Estimates from a network trained on simulations for known or invented materials (not simulated directly).

Calculations on the (11-21) surface of hexagonal CdIn2N2 (cadmium indium nitride) (P6_3/mmc) with ML-r2SCAN yield a surface energy of 0.90 J/m2.
With ML-r2SCAN, we obtain for triclinic C13H12F3N5 (P-1) a mean electron mass of 7.1 m_e.